Surrogate-model predictions for possibly hypothetical materials

crystal & symmetry & system & functional & remark & result \\
\hline
GaAs (110) (F-43m) on top of Bi$_2$GeTe$_4$ (0001) (R-3m) & - & - & ML-r2SCAN+rVV10 & this method failed a lab check & ideal work of separation (W$_{sep}$) 0.3 J m-2 \\
V$_3$Nb$_3$Li$_4$Sb$_2$O$_{16}$ & Cm & - & ML-r2SCAN+U & - & hole effective mass m$_h$* 11 m₀ \\
ZrOs/Ga$_2$AsP (001) interface & - & - & ML-r2SCAN with HSE06 band edges & this method failed a lab check & n-type Schottky barrier 0.8 eV \\
amorphous Ba39Al37Si14La10 oxynitride with 38% N & - & - & ML-r2SCAN with HSE06's shift & a learned potential made the glass; this method failed a lab check & estimated E$_{Tauc}$ 3.4 eV \\
Li2NiB2 & I-43d & - & ML-r²SCAN & - & shear modulus of elasticity 66 GPa \\
Li$_2$Y$_{15}$Si$_5$Ag$_3$Se$_{35}$ & P6$_3$ & - & ML-r2SCAN and r2SCAN+rVV10 & - & static dielectric constant 17 \\
LaGa3As4 & F-43m & - & ML-r²SCAN & - & shear modulus of elasticity 20 GPa \\
Ru$_2$TaZr & P4/mmm & Ru diffusing interstitially, path: the easiest & ML-r2SCAN on a learned potential's paths & - & migration energy barrier 0.4 eV \\
Zn4Cu7Ag3Pd2 & P3 & - & ML-r²SCAN & - & bulk modulus B 133 GPa \\
AgMg (110)/orthorhombic perovskite-structured LaInO$_3$ (010) & - & - & ML-r2SCAN+rVV10 with HSE06 band edges & - & n-type Schottky barrier 1.4 eV \\
glassy Hf$_{0.61}$Al$_{0.28}$Si$_{0.11}$O$_{1.153}$N$_{0.471}$ & - & - & ML-r2SCAN+rVV10 & a learned potential made the glass & density (d) 7.6 g/cm^3 \\
Pt$_3$Cu & Pm-3m & (110) surface plane & ML-r²SCAN & - & work function Φ 5.2 eV \\
Ga$_{0.6875}$In$_{0.3125}$As/Al$_{0.5}$In$_{0.5}$As, coherently strained to (001)-oriented GaAs$_{0.75}$Sb$_{0.25}$ & - & - & ML-HSE06+SOC & this method failed a lab check & valence band offset (In$_{0.3125}$Ga$_{0.6875}$As relative to In$_{0.5}$Al$_{0.5}$As) 0.2 eV \\
KCaBiF6 & P-31c & - & ML-r2SCAN+rVV10 & - & m$_e$* 2.2 m₀ \\
Sn$_3$Mg$_3$HfSrN$_8$ & I4$_1$/amd & - & ML-r²SCAN & - & electronic part of the relative permittivity (ε$_{el}$) 6.6 \\
CuCd2(PO4)2 & P-1 & temperature: 300 & ML-r²SCAN & - & isotopically pure average lattice thermal conductivity at 300 K (r2SCAN, BTE) 4 W/(m K) \\
ZrSrSiO$_5$ & C2/c & T/K = 300 & ML-r²SCAN & - & κ$_L$ (isotopically pure) 2.5 W/(m K) \\
Co$_6$Ta$_2$ScY$_2$Sr & P4/mmm & - & ML-r²SCAN & - & plasma frequency ω$_p$ 3.1 eV \\
Sr$_3$BiN (110) (Pm-3m)/K$_2$HgO$_2$ (001) (I4/mmm) junction, coincidence cell 2 & - & - & ML-r2SCAN+rVV10 with HSE06 band edges & - & valence band offset (Sr$_3$BiN relative to K$_2$HgO$_2$) 3.2 eV \\
amorphous SiO2/HfO2 with an oxide layer of 75% V and 25% Al & - & - & ML-r²SCAN & a learned potential made the glass; this method failed a lab check; the HfO2 is largely crystalline & ΔVt -0.07 V \\
Cd$_3$LiRbS$_4$ & Cm & - & ML-r2SCAN+rVV10 & - & hole effective mass m$_h$* 1.3 m₀ \\
Au (111)/La-terminated X1 oxyorthosilicate-structured La$_2$SiO$_5$ (010) & - & - & ML-r2SCAN+rVV10 & this method failed a lab check & separation work 0.7 J m-2 \\
amorphous Al0.8Sr0.2O1.2N0.13 on SiGe3 & - & - & ML-r2SCAN with hybrid band edges & a learned potential made the glass; this method failed a lab check & ΔE$_c$ (Al$_{0.8}$Sr$_{0.2}$O$_{1.2}$N$_{0.13}$ relative to SiGe$_3$) 2.2 eV \\
TiH$_2$ (101) (I4/mmm)/C (100) (Fd-3m) & - & - & ML-r2SCAN+rVV10 with HSE06 band edges & this method failed a lab check & n-type Schottky barrier 4.3 eV \\